Estimates, from a fitted model

ML-estimated thermal conductivity [W/(m K)]
SmRu2P2 is 15.8
HgAg2Se2 (Pnma) is 0.292
RbBa2Cl5 is 0.93
ordered Cd0.5Mg0.5O is 7.9
TbRu2Br9 is 0.76
Co3Si4P3 is 18.1
TmNiO is 16.0
La0.19Yb0.81As is 1.77
Zn0.87Mn0.13Se (F-43m) is 4.01
SrCa5Se6 (C2/m) is 5.1
V3GeSe6 is 1.48
RbYbSe1.9S0.1 is 1.35
YMg2Bi2 is 3.63
La2Tl3SbO7 is 1.01
AgAlO6Se2 is 1.56
GdAl3As4 is 5.1
ordered Cs0.6Na0.4F is 0.84
SmCd0.03Sc0.97Se3 is 1.08
Ni3Si1.8Ge0.2Se2 (R-3m) is 13.0
Mn3Si2S6 is 2.93
EuBr2 is 1.02
Rb2AgBiBr6 is 0.366
CdCoO2 is 6.2
Ti3Au0.92Ge0.08 is 11.9